Machine-learning estimates, not calculations

When CuAu3 (111) [Pm-3m] on top of RbO (011) [Immm] is calculated with estimated r2SCAN+rVV10 (remark: this method failed a lab check: work of separation), the work of separation per unit area is 0.6 J m⁻².

When IrGe4 (10-10) [P3_121] on top of FeB (110) [Pnma] is calculated with estimated r2SCAN+rVV10, the work of separation per unit area is 2.4 J m⁻².

When MgO (100) [Fm-3m] on top of CdZnTe2 (001) [P-4m2] [zincblende (100)] is calculated with estimated r2SCAN+rVV10, the work of separation per unit area is 0.38 J m⁻².

We ran estimated r2SCAN+rVV10 on Pm-3m ThRh3(110) on Fd-3m ZnRh2O4(110) (remark: this method failed a lab check: work of separation) and found that its work of separation per unit area is 4.16 J m⁻².